Estimates for ideal, clean interfaces

I4/mmm Gd2BiO2(001) on Cmcm BaPd(010) by ML-estimated r2SCAN+rVV10 => work of separation W_sep 1.4 J m-2
tetragonal Ni2B(211)/bcc W(100) interface by ML-estimated r2SCAN+rVV10 => work of separation W_sep 5.7 J m-2